| Compound | Symmetry | Theory | Result |
|---|---|---|---|
| CuFrO₂ | C2/c, No. 15 | ML-r²SCAN+rVV10 | distance to the next conduction band 0.1 eV |
| Cs3(CO3)F | R-3c | ML-DFT (r2SCAN) | reflectance below the gap 0.049 |
| Al₄C₂SeO | I-4, No. 82 | ML-DFT (r2SCAN) | electron mass (in the ab plane) 0.3 m_e |
| Ag₆H₁₁Br₃O₂ | P2₁, No. 4 | ML-DFT (r2SCAN) | r2SCAN gap without the coupling 1.6 eV |